crystal; space group; system; theory; remark; result
RbNHS3; No. 12; -; ML-r2SCAN+rVV10; -; effective hole mass 1.72 m0
Zr4Cd2O; No. 12; (1 0 0) surface plane; ML-r2SCAN; -; work function φ 4.03 eV
InP/In0.625Al0.375As0.625P0.375 on GaSb(110); -; -; ML-HSE06 + spin-orbit coupling; this method failed a lab check; valence band lineup (InP measured from In0.625Al0.375As0.625P0.375) -0.13 eV
cubic CaS(100)/tetragonal XeF2(101) stack; -; -; ML-r2SCAN+rVV10 with HSE06 band edges; -; valence band lineup (CaS measured from XeF2) 2.23 eV
Ba4LaPr7Be4S20; No. 140; -; ML-r2SCAN; without LO-TO splitting; highest phonon wavenumber at q = 0 (without LO–TO splitting) 603 cm⁻¹
Tc2FeCo; No. 216; -; ML-r2SCAN; -; electrical resistivity at 300 K 33.3 μΩ·cm
MgS0.1875Se0.8125/Cd0.25Mg0.75Se0.625Te0.375 on ZnTe(001); -; -; ML-HSE06 + spin-orbit coupling; this method failed a lab check; valence band lineup (MgS0.1875Se0.8125 measured from Cd0.25Mg0.75Se0.625Te0.375) -0.93 eV
Al0.125Ga0.875As0.4375Sb0.5625/Cd0.875Mg0.125S0.3125Se0.6875 heterojunction on a (001) InP substrate; -; -; ML-HSE06 + spin-orbit coupling; this method failed a lab check; conduction band lineup (Cd0.875Mg0.125S0.3125Se0.6875 measured from Al0.125Ga0.875As0.4375Sb0.5625) -0.57 eV
KLi3V4F24; No. 4; -; ML-r2SCAN+U and HSE06; -; electronic dielectric constant 2.26
BaYO(BO3); P-6m2; -; ML-r2SCAN, quasi-harmonic to first order; -; mean linear thermal expansion coefficient at 300 K from r2SCAN 10.3 ppm/K
MgIn5Si4Sb; No. 15; -; ML-PBEsol; -; modulus of rigidity (G) 22.0 GPa
amorphous SiO2/HfO2 with an oxide layer of 50% Nb and 50% Y; -; -; ML-r2SCAN; "a learned potential made the glass; this method failed a lab check; the HfO2 is largely crystalline"; Vth change -0.198 V